a-SiO$_{2}$/(Ag,La)O$_{x}$/a-HfO$_{2}$ (Ag:La = 50:50 in the interlayer)
functional: ML-r2SCAN meta-GGA
remark: a learned potential made the glass; this method failed a lab check; the HfO2 is largely crystalline
ΔV$_{th}$: -0.87 V

a-SiO$_{2}$/(Ca,Ga)O$_{x}$/a-HfO$_{2}$ (Ca:Ga = 75:25 in the interlayer)
functional: ML-r2SCAN meta-GGA
remark: a learned potential made the glass; this method failed a lab check; the HfO2 is largely crystalline
ΔV$_{th}$: -0.66 V

a-SiO$_{2}$/(Sm,Ti)O$_{x}$/a-HfO$_{2}$ (Sm:Ti = 75:25 in the interlayer)
functional: ML-r2SCAN meta-GGA
remark: a learned potential made the glass; this method failed a lab check; the HfO2 is largely crystalline
ΔV$_{th}$: -0.36 V

amorphous SiO2/HfO2 with an oxide layer of 75% Ra and 25% Mg
functional: ML-r2SCAN meta-GGA
remark: a learned potential made the glass; this method failed a lab check; the HfO2 is largely crystalline
ΔV$_{th}$: -1.00 V

amorphous SiO2/HfO2 with an oxide layer of 75% W and 25% Mg
functional: ML-r2SCAN meta-GGA
remark: a learned potential made the glass; this method failed a lab check; the HfO2 is largely crystalline
ΔV$_{th}$: -0.19 V

a-SiO$_{2}$/(Ba,Pm)O$_{x}$/a-HfO$_{2}$ (Ba:Pm = 75:25 in the interlayer)
functional: ML-r2SCAN meta-GGA
remark: a learned potential made the glass; this method failed a lab check; the HfO2 is largely crystalline
ΔV$_{th}$: -1.19 V

amorphous SiO2/HfO2 with an oxide layer of 75% Ba and 25% Ti
functional: ML-r2SCAN meta-GGA
remark: a learned potential made the glass; this method failed a lab check; the HfO2 is largely crystalline
ΔV$_{th}$: -1.12 V

a-SiO$_{2}$/(Ho,Lu)O$_{x}$/a-HfO$_{2}$ (Ho:Lu = 50:50 in the interlayer)
functional: ML-r2SCAN meta-GGA
remark: a learned potential made the glass; this method failed a lab check; the HfO2 is largely crystalline
ΔV$_{th}$: -0.29 V

a-SiO$_{2}$/(Ac,Y)O$_{x}$/a-HfO$_{2}$ (Ac:Y = 50:50 in the interlayer)
functional: ML-r2SCAN meta-GGA
remark: a learned potential made the glass; this method failed a lab check; the HfO2 is largely crystalline
ΔV$_{th}$: -0.52 V

a-SiO$_{2}$/(Lu,V)O$_{x}$/a-HfO$_{2}$ (Lu:V = 50:50 in the interlayer)
functional: ML-r2SCAN meta-GGA
remark: a learned potential made the glass; this method failed a lab check; the HfO2 is largely crystalline
ΔV$_{th}$: -0.12 V

a-SiO$_{2}$/(Sr,Ra)O$_{x}$/a-HfO$_{2}$ (Sr:Ra = 75:25 in the interlayer)
functional: ML-r2SCAN meta-GGA
remark: a learned potential made the glass; this method failed a lab check; the HfO2 is largely crystalline
ΔV$_{th}$: -1.19 V

amorphous SiO2/HfO2 with an oxide layer of 50% Gd and 50% La
functional: ML-r2SCAN meta-GGA
remark: a learned potential made the glass; this method failed a lab check; the HfO2 is largely crystalline
ΔV$_{th}$: -0.56 V

a-SiO$_{2}$/(La,U)O$_{x}$/a-HfO$_{2}$ (La:U = 50:50 in the interlayer)
functional: ML-r2SCAN meta-GGA
remark: a learned potential made the glass; this method failed a lab check; the HfO2 is largely crystalline
ΔV$_{th}$: -0.33 V

amorphous SiO2/HfO2 with an oxide layer of 50% In and 50% Th
functional: ML-r2SCAN meta-GGA
remark: a learned potential made the glass; this method failed a lab check; the HfO2 is largely crystalline
ΔV$_{th}$: -0.21 V

a-SiO$_{2}$/(Be,Gd)O$_{x}$/a-HfO$_{2}$ (Be:Gd = 50:50 in the interlayer)
functional: ML-r2SCAN meta-GGA
remark: a learned potential made the glass; this method failed a lab check; the HfO2 is largely crystalline
ΔV$_{th}$: -0.23 V

a-SiO$_{2}$/(Gd,Mo)O$_{x}$/a-HfO$_{2}$ (Gd:Mo = 50:50 in the interlayer)
functional: ML-r2SCAN meta-GGA
remark: a learned potential made the glass; this method failed a lab check; the HfO2 is largely crystalline
ΔV$_{th}$: -0.28 V

amorphous SiO$_{2}$/HfO$_{2}$ with a dipole layer of Sm oxide
functional: ML-r2SCAN meta-GGA
remark: a learned potential made the glass; this method failed a lab check; the HfO2 is largely crystalline
ΔV$_{th}$: -0.49 V

a-SiO$_{2}$/(Cs,Sc)O$_{x}$/a-HfO$_{2}$ (Cs:Sc = 50:50 in the interlayer)
functional: ML-r2SCAN meta-GGA
remark: a learned potential made the glass; this method failed a lab check; the HfO2 is largely crystalline
ΔV$_{th}$: -1.09 V

a-SiO$_{2}$/(Ce,Li)O$_{x}$/a-HfO$_{2}$ (Ce:Li = 75:25 in the interlayer)
functional: ML-r2SCAN meta-GGA
remark: a learned potential made the glass; this method failed a lab check; the HfO2 is largely crystalline
ΔV$_{th}$: -0.61 V

amorphous SiO2/HfO2 with an oxide layer of 50% Ag and 50% Tm
functional: ML-r2SCAN meta-GGA
remark: a learned potential made the glass; this method failed a lab check; the HfO2 is largely crystalline
ΔV$_{th}$: -0.81 V

amorphous SiO2/HfO2 with an oxide layer of 75% Y and 25% Hg
functional: ML-r2SCAN meta-GGA
remark: a learned potential made the glass; this method failed a lab check; the HfO2 is largely crystalline
ΔV$_{th}$: -0.67 V

a-SiO$_{2}$/(Lu,Ce)O$_{x}$/a-HfO$_{2}$ (Lu:Ce = 75:25 in the interlayer)
functional: ML-r2SCAN meta-GGA
remark: a learned potential made the glass; this method failed a lab check; the HfO2 is largely crystalline
ΔV$_{th}$: -0.32 V

amorphous SiO2/HfO2 with an oxide layer of 50% Li and 50% La
functional: ML-r2SCAN meta-GGA
remark: a learned potential made the glass; this method failed a lab check; the HfO2 is largely crystalline
ΔV$_{th}$: -0.78 V

amorphous SiO2/HfO2 with an oxide layer of 50% Tc and 50% Zr
functional: ML-r2SCAN meta-GGA
remark: a learned potential made the glass; this method failed a lab check; the HfO2 is largely crystalline
ΔV$_{th}$: -0.20 V